a-(GeO2)0.8(CaO)0.2 by ML-r2SCAN+rVV10 (remark: a learned potential made the glass) → Young's modulus (Y) 61 GPa
a-Hf26Si8N66 by ML-DFT-r2SCAN (remark: a learned potential made the glass; the modulus is about 15% above a fully relaxed glass's) → Young's modulus (Y) 180 GPa
amorphous Zr57Al31Ta12 by ML-DFT-r2SCAN (remark: a learned potential made the glass; the modulus is about 15% above a fully relaxed glass's) → Young's modulus (Y) 102 GPa
a-(MgO)0.52(SnO2)0.26(WO3)0.22 by ML-r2SCAN+rVV10 (remark: a learned potential made the glass) → Young's modulus (Y) 102 GPa
amorphous Hf91Si9 oxide by ML-r2SCAN+rVV10 (remark: a learned potential made the glass) → Young's modulus (Y) 144 GPa
a-Ge46Sb20P34 by ML-r2SCAN+rVV10 (remark: a learned potential made the glass) → Young's modulus (Y) 55 GPa
a-(Ga2O3)0.89(P2O5)0.11 by ML-r2SCAN+rVV10 (remark: a learned potential made the glass) → Young's modulus (Y) 101 GPa
a-As15Sb18Se67 by ML-r2SCAN+rVV10 (remark: a learned potential made the glass) → Young's modulus (Y) 17 GPa
a-Ag24Ga24In11Te41 by ML-r2SCAN+rVV10 (remark: a learned potential made the glass) → Young's modulus (Y) 39 GPa
a-(In2O3)0.431(Ta2O5)0.404(TiO2)0.165 by ML-r2SCAN+rVV10 (remark: a learned potential made the glass) → Young's modulus (Y) 102 GPa
a-Sn18P21Se61 by ML-r2SCAN+rVV10 (remark: a learned potential made the glass) → Young's modulus (Y) 19 GPa
a-(SnO2)0.642(ZnO)0.197(ZrO2)0.124(In2O3)0.036 by ML-r2SCAN+rVV10 (remark: a learned potential made the glass) → Young's modulus (Y) 124 GPa
a-(SnO2)0.64(ZnO)0.25(WO3)0.11 by ML-r2SCAN+rVV10 (remark: a learned potential made the glass) → Young's modulus (Y) 110 GPa
a-Si62C23O5H10 (ρ = 2.374 g/cm³) by ML-r2SCAN+rVV10 (remark: a learned potential made the glass) → Young's modulus (Y) 136 GPa
a-(ZrO2)0.675(Y2O3)0.325 by ML-r2SCAN+rVV10 (remark: a learned potential made the glass) → Young's modulus (Y) 128 GPa
a-(Y2O3)0.636(Ta2O5)0.182(WO3)0.182 by ML-r2SCAN+rVV10 (remark: a learned potential made the glass) → Young's modulus (Y) 104 GPa
amorphous Si57Ge36Fe7 oxide by ML-r2SCAN+rVV10 (remark: a learned potential made the glass) → Young's modulus (Y) 58 GPa
amorphous Ge38Se35Nb27 by ML-r2SCAN+rVV10 (remark: a learned potential made the glass) → Young's modulus (Y) 59 GPa
amorphous Al2O3-HfO2-Y2O3 (37.4 mol% Al2O3 and 15.3 mol% Y2O3, balance HfO2) by ML-r2SCAN+rVV10 (remark: a learned potential made the glass) → Young's modulus (Y) 140 GPa
a-(SnO2)0.539(Al2O3)0.124(BaO)0.202(WO3)0.135 by ML-r2SCAN+rVV10 (remark: a learned potential made the glass) → Young's modulus (Y) 89 GPa
a-Ag18Sb27Se55 by ML-r2SCAN+rVV10 (remark: a learned potential made the glass) → Young's modulus (Y) 25 GPa
a-Hf0.75P0.25O0.85N0.85 by ML-r2SCAN+rVV10 (remark: a learned potential made the glass) → Young's modulus (Y) 152 GPa
a-(Al2O3)0.58(Ta2O5)0.31(La2O3)0.11 by ML-r2SCAN+rVV10 (remark: a learned potential made the glass) → Young's modulus (Y) 117 GPa
a-B0.75La0.25O1.018N0.321 by ML-r2SCAN+rVV10 (remark: a learned potential made the glass) → Young's modulus (Y) 69 GPa
a-(SiO2)0.588(ZnO)0.381(Bi2O3)0.031 by ML-r2SCAN+rVV10 (remark: a learned potential made the glass) → Young's modulus (Y) 66 GPa
a-(ZnO)0.822(Al2O3)0.111(SiO2)0.067 by ML-r2SCAN+rVV10 (remark: a learned potential made the glass) → Young's modulus (Y) 94 GPa
amorphous Ta73In27 oxide by ML-r2SCAN+rVV10 (remark: a learned potential made the glass) → Young's modulus (Y) 96 GPa
a-(P2O5)0.82(B2O3)0.18 by ML-r2SCAN+rVV10 (remark: a learned potential made the glass) → Young's modulus (Y) 53 GPa
Y79Zr21 metallic glass by ML-DFT-r2SCAN (remark: a learned potential made the glass; the modulus is about 15% above a fully relaxed glass's) → Young's modulus (Y) 40 GPa
a-(La2O3)0.439(HfO2)0.317(TiO2)0.245 by ML-r2SCAN+rVV10 (remark: a learned potential made the glass) → Young's modulus (Y) 95 GPa
a-(SiO2)0.667(La2O3)0.13(CaO)0.203 by ML-r2SCAN+rVV10 (remark: a learned potential made the glass) → Young's modulus (Y) 72 GPa
a-Ge32Si29Se39 by ML-r2SCAN+rVV10 (remark: a learned potential made the glass) → Young's modulus (Y) 45 GPa